Estimates for ideal, clean interfaces

| compound | functional | remark | result |
|---|---|---|---|
| cubic InSb(110) covered by hexagonal WC(10$\bar{1}$1) | estimated r²SCAN+rVV10 | this method failed a lab check: work of separation | work of interfacial separation 2 J/m^2 |
| Fm-3m KBr(100) on P42/mnm MnF2(100) | estimated r²SCAN+rVV10 | - | work of interfacial separation 0.3 J/m^2 |
| cubic ScAuSn(110) covered by hexagonal Si$_3$N$_4$(10$\bar{1}$0) | estimated r²SCAN+rVV10 | - | work of interfacial separation 2.2 J/m^2 |
| hexagonal TaS$_2$(0001) covered by tetragonal Pt$_2$Si(100) | estimated r²SCAN+rVV10 | - | work of interfacial separation 1.1 J/m^2 |
| hexagonal LaSeF(10$\bar{1}$0) covered by cubic Si(100) | estimated r²SCAN+rVV10 | - | work of interfacial separation 0.8 J/m^2 |
| Pt$_3$Sn(111)/LiCl(001) interface | estimated r²SCAN+rVV10 | this method failed a lab check: a work of adhesion's change between two substrates | work of separation (WoS) 0.4 J/m^2 |
| tetragonal CuGaSe$_2$(101) covered by hexagonal RhTe(10$\bar{1}$0) | estimated r²SCAN+rVV10 | this method failed a lab check: work of separation | work of interfacial separation 0.4 J/m^2 |
| cubic BaO(100) covered by cubic Ca$_4$Al$_6$O$_{13}$(100) | estimated r²SCAN+rVV10 | - | work of interfacial separation 1.3 J/m^2 |
| cubic AuZn(100) covered by cubic Fe(100) | estimated r²SCAN+rVV10 | - | work of interfacial separation 3.5 J/m^2 |
| rhombohedral AgScO$_2$(01$\bar{1}$2) covered by tetragonal MnF$_2$(100) | estimated r²SCAN+rVV10 | - | work of interfacial separation 0.8 J/m^2 |
| cubic ZnAl$_2$O$_4$(111) covered by orthorhombic Cu$_3$Sn(100) | estimated r²SCAN+rVV10 | this method failed a lab check: work of separation | work of interfacial separation 2.1 J/m^2 |
| Fd-3m YNi2(110) on Pnma SrGd2O4(001) | estimated r²SCAN+rVV10 | this method failed a lab check: work of separation | work of interfacial separation 1.7 J/m^2 |